## Fe₃Pb₇O₁₆ (Cmmm, orthorhombic), vacancy-mediated Pb self-diffusion, ion charge: 2, path: the easiest
ML-r2SCAN+rVV10 on a learned potential's paths results
migration barrier: 1.58 eV

## Cu₃ScS₃ (R3̄, rhombohedral)
ML-r2SCAN results
estimated band gap: 1.17 eV

## Na₃SrMnN₃(101̄1) surface (P3̄1m, trigonal)
ML-LDA results
surface energy: 0.49 J/m²

## RbSbS₂ (P1̄, triclinic)
ML-r2SCAN and r2SCAN+rVV10 results
static dielectric constant: 16.1

## Bi₂₆MnThGeSe₁₈S₂ (P1, triclinic)
ML-r2SCAN+rVV10 results
shear modulus: 13.9 GPa

## Ag₂MgSn₂Cl₈ (P1̄, triclinic)
ML-r2SCAN+rVV10 results
formation energy: -1.26 eV per atom

## CaV₉Zn₂O₂₄ (P4̄3m, cubic)
ML-r2SCAN+U and HSE06 results
static dielectric constant: 11.8

## Mo(110)/BaF₂(110) interface
ML-r2SCAN+rVV10 with HSE06 band edges results
electron barrier: 2.81 eV

## Cs₂C₂O₄ (P2₁/c, monoclinic)
ML-r2SCAN results
static dielectric constant: 6.19

## Ge8Te7S (P-1), Ge vacancy
ML-HSE06 results
remark: further charges may be stable
transition level above valence band (0/-1): 0.00 eV

## Sc₂B(0001) surface (P6̄m2, hexagonal)
ML-r2SCAN results
work function: 3.70 eV

## crystalline Mo₃Ni deposited on a-HfO₂
ML-r2SCAN results
remark: a learned potential made the glass
unrelaxed work of separation: 2.61 J/m²

## amorphous As₃₀Ge₂₁S₁₁Se₂₈Si₁₀
an ML model of a learned potential results
density: 3.97 g/cm³

## Pd(001)/Ca-terminated CaSnO₃(010) interface
ML-r2SCAN+rVV10 with HSE06 band edges results
electron barrier: 1.17 eV

## CdGe(PO₄)₂ (C2/m, monoclinic)
ML-r2SCAN results
hole mass: 1.85 m_e

## PbO (Pbcm, orthorhombic), Cl_{O} defect
ML-r2SCAN+rVV10 with HSE06 band edges results
remark: further charges may be stable
transition level above valence band (+1/0): 2.97 eV

## AgMg₃Cr₈F₄₈ (P1̄, triclinic)
ML-HSE06 results
electronic permittivity: 2.56

## Y₂Fe₂S₅ (Cmc2₁, orthorhombic)
ML-r2SCAN results
bulk modulus: 76 GPa

## Sb (R3̄m, rhombohedral), single titanium impurity atom
ML-r2SCAN+rVV10 results
heat of solution from its element: 0.70 eV

## monolayer SnS2 on Al(111)
ML-r2SCAN+rVV10 results
unrelaxed work of separation: 6.66 J/m²

## In₂Ge₂SeS(112̄0) surface (R3m, rhombohedral)
ML-r2SCAN+rVV10 results
surface energy: 0.90 J/m²

## Pd (Fm-3m), dilute Mn solute
ML-r2SCAN results
heat of solution from its element: -1.64 eV

## KLa₂S₃ (P3̄m1, trigonal)
ML-r2SCAN+rVV10 results
estimated band gap: 0.00 eV

## BaSrGe(210) surface (Pnma, orthorhombic)
ML-r2SCAN results
ionization energy: 2.65 eV

## La3Zn4Co2TcO14 (Cmc21)
ML-r2SCAN+U results
hole mass: 6.9 m_e

## Al₀.₈₇₅Ga₀.₁₂₅P₀.₆₈₇₅Sb₀.₃₁₂₅/Zn₀.₈₁₂₅Cd₀.₁₈₇₅S₀.₈₇₅Se₀.₁₂₅ (substrate: Ge(110))
ML-HSE06 with spin–orbit coupling results
remark: this method failed a lab check
electron barrier from the first layer into the second: -0.20 eV

## Ga₁₁O₁₅N(2̄21) surface (P1, triclinic)
ML-r2SCAN results
surface energy: 1.34 J/m²

## HfNi4PtSb2 (I4/mmm)
ML-r2SCAN results
estimated band gap: 0.00 eV

## Ba₃SnF₁₀ (Cmcm, orthorhombic)
ML-r2SCAN results
formation energy: -3.68 eV per atom

## HfTi₂O₆ (C2/c, monoclinic)
ML-HSE06 results
electronic permittivity: 4.91

## tetragonal BaTiO₃(110) covered by hexagonal Ti₂GaC(0001)
ML-r2SCAN+rVV10 with HSE06 band edges results
remark: this method failed a lab check
electron barrier: 0.00 eV

## amorphous SiO₂/HfO₂ with a mixed-oxide dipole layer (75% Li, 25% B)
ML-r2SCAN results
remark: a learned potential made the glass; this method failed a lab check; the HfO2 is largely crystalline
threshold shift: -0.806 V